These calculated values have been blurred a little, so none is exact

Q: What does approximate hybrid DFT (HSE06) give for Ti on Hf's site next to a vacancy of O in HfO2 (Pca21)?
A: The ε(2-/-) − E_v is 4.71 eV.